Estimates, from a fitted model

Columns: ML-estimated Debye temperature [kelvins]; ML-estimated volume per atom [Å³]
Pm-3m MnAlCoCu: 400 12.73
AgNSr: 270 19.67
Mn3Si0.5P0.5: 460 12.08
MnO6V2Zn: 460 11.24
Ca0.98Fe4Sb11.9592Ge0.1208: 290 22.3
Rb2Eu4Ir2S11: 220 23.2
As2LaOs2: 260 18.55
Ho0.1Gd0.9B5.87: 610 9.98
R-3 Mo4Re2S8: 300 17.49
HfP: 350 17.66
F-43m GdErBi: 180 29.3
CaNi2In8: 220 22.1
MnFe2Pd: 350 13.58
BCrS3: 400 16.84
ZrCu0.9Ni0.1: 260 17.28
AlCdHo: 300 22.2
GeIn4Te7: 160 34.0
Mn4ZnSi3Ir6Au2: 270 14.29
CrFeNPt: 360 11.44
ClHfNbVZr: 280 18.92
Nb4SiCu: 400 16.16
ISe2Ti: 180 26.6
Ni0.9W0.1: 420 11.26
I4/mmm As2Cu2K: 240 20.1
Pr0.57Nd0.43Al2: 360 21.6
CoAs2Pd: 310 15.04
LiSe: 260 19.82
P-62m CoGaHf: 340 15.39
Ta2Zr: 180 20.0
FeAlPt2: 300 14.17
O4ReSi3: 470 13.33
BBiSSeTe: 160 25.5